Machine-learning estimates, not calculations

With ML-estimated HSE06, we obtain for a single Ti vacancy adjacent to one I atom in place of a host O atom in anatase TiO2 a binding energy of the pair in charge state +1 of 2.37 eV.

With estimated HSE06, we obtain for the Hf_Al-Ta_Al pair in alpha-Al2O3 (remark: shallow levels aren't counted) a +2/+1 level relative to the VBM of 4.81 eV.

Calculations on a complex of Sr substituting for Ga and Ta in place of one Ga atom in CuAu-I ordered InGaAs2 (an ordered alloy) with estimated HSE06 yield a charge-conserving binding energy for Sr_Ga(-1) + Ta_Ga(+2) → Sr_Ga–Ta_Ga(+1) of 0.55 eV.

Calculations on the interstitial Be atom, q = +2 in Y3Al5O12 (Ia-3d) (garnet) with ML-r2SCAN yield a kinetic barrier to long-range diffusion of 0.89 eV.

Calculations on a nearest-neighbor pair of tellurium in place of one oxygen atom and boron at a silicon site in alpha-quartz SiO2 with surrogate HSE06 yield a fixed-charge binding energy for B_Si(0) + Te_O(+1) → B_Si–Te_O(+1) of 3.89 eV.

Calculations on Cd on Zr's site next to Sn on Zr's site in monoclinic ZrO2 with ML-predicted HSE06 yield a pair binding energy at total charge 0 of 0.29 eV.

Calculations on the Ti_Ga-Cl_i pair in β-Ga2O3 with ML-predicted HSE06 yield a binding energy of the neutral pair of 0.77 eV.

With surrogate HSE06, we obtain for Al on Hf's site next to Ge on Zr's site in HfZrO4 (Pc) (an ordered alloy) a binding energy (positive if they attract) (Al_Hf(-1) + Ge_Zr(-2) → Al_Hf–Ge_Zr(-3)) of 0.08 eV.

Calculations on vacancy-assisted Se on Si sites (with V_Si) in fluorite-type NiSi2 with ML-r2SCAN yield a kinetic barrier to long-range diffusion of 1.63 eV.

Calculations on vacancy-mediated vanadium diffusion on the Ag sublattice in fcc Ag with ML-estimated DFT (r2SCAN) yield a migration barrier of 0.6 eV.

Calculations on Cd on In's site next to interstitial Fe in zinc-blende InP with estimated HSE06 (remark: shallow levels aren't counted) yield a location of ε(+1/0) above the valence band edge of 0.58 eV.

With estimated HSE06, we obtain for a C atom occupying a Si site paired with substitutional Sb on the Si sublattice in beta-Si3N4 (P63/m) a binding energy of the pair in charge state -5 of 0.13 eV.

Calculations on Mg in place of one Zr atom paired with a Mn_Si substitution in zircon (ZrSiO4) with ML-HSE06 yield a binding energy evaluated at mid-gap of 0.14 eV.

With ML-HSE06, we obtain for boron substituting for silicon paired with substitutional antimony on the carbon sublattice in 4H-SiC (remark: shallow levels aren't counted) a E(+1/0) − E_VBM of 0.67 eV.

With ML-estimated HSE06, we obtain for Cu on Sn's site next to F on O's site in rutile SnO2 a binding energy (positive if they attract) (Cu_Sn(-2) + F_O(+1) → Cu_Sn–F_O(-1)) of 1.65 eV.

Calculations on a gallium atom occupying a germanium site paired with manganese substituting for germanium in Ge-I with surrogate HSE06 yield a binding energy in the neutral charge state of 0.66 eV.

Calculations on a carbon atom occupying an oxygen site paired with a scandium atom occupying a lanthanum site in hexagonal La2O3 with estimated HSE06 (remark: shallow levels aren't counted) yield a thermodynamic charge transition level (0/-1) from the valence band of 3.36 eV.

With surrogate HSE06, we obtain for C on N's site next to Zn on Al's site in wurtzite AlN a pair binding energy at total charge -2 of -0.71 eV.

With surrogate HSE06, we obtain for the B_W-Nb_W pair in 2H-WS2 (remark: shallow levels aren't counted) a 0/-1 charge-state transition energy above the VBM of 0.12 eV.

Calculations on mobile interstitial Ca in the +2 charge state in AlAs (zinc-blende) with estimated r2SCAN yield a migration enthalpy of 1.56 eV.

Calculations on Hf on O's site next to Si on Hf's site in polar orthorhombic HfO2 with ML-estimated HSE06 yield a charge-neutral pair binding energy of 2.61 eV.

With ML-estimated HSE06, we obtain for substitutional Hf on the In sublattice paired with a Na_i interstitial in bixbyite In2O3 a Fermi-level-dependent binding energy at the host's own trapped hole's level of -0.32 eV.

With ML-estimated HSE06, we obtain for a complex of substitutional Ti on the Mg site and C occupying one O site at nearest-neighbour separation in rock-salt MgO (remark: shallow levels aren't counted) a charge transition level (+4/+2) below the conduction band minimum of 5.21 eV.

With surrogate HSE06, we obtain for Hf on Ga's site next to P on N's site in wurtzite GaN a fixed-charge binding energy (q = +1) of -0.22 eV.

With ML-predicted HSE06, we obtain for the As_B-Mg_B pair in zinc-blende BAs a binding energy of the complex formed via As_B(0) + Mg_B(-1) → As_B–Mg_B(-1) of 0.09 eV.

With ML-HSE06, we obtain for a carbon atom occupying an oxygen site paired with lutetium on the germanium site in alpha-quartz GeO2 (P3121) a binding energy with pair and constituents neutral of 2.02 eV.

Calculations on interstitial S with charge -2 in ZnO (P63mc) (wurtzite) with surrogate r2SCAN yield a diffusion barrier of 1.03 eV.

With estimated r2SCAN, we obtain for Re hopping via vacancies in Pt (Fm-3m) (fcc, on Pt's site, paired with a vacancy of Pt) a migration barrier of 1.72 eV.

Calculations on Y_int carrying total charge +3 in InGaZnO4 (ordered crystalline) with ML-HSE06 yield a diffusion barrier of 1.51 eV.

Calculations on a complex of B substituting for Mo and a Cu atom occupying a Mo site in bulk 2H-MoS2 with surrogate HSE06 yield an association energy for B_Mo(-1) + Cu_Mo(0) → B_Mo–Cu_Mo(-1) of 0.79 eV.

Calculations on the 0 state of substitutional Se on the Te sublattice diffusing with a Te vacancy in CdTe (zinc-blende) with estimated r2SCAN yield a migration barrier of 1.66 eV.

Calculations on the 1NN complex of the Co_i defect with an extra H atom between lattice sites in diamond cubic Si (Fd-3m) with ML-HSE06 (remark: shallow levels aren't counted) yield a distance of the +2/0 level below the conduction band of 1.08 eV.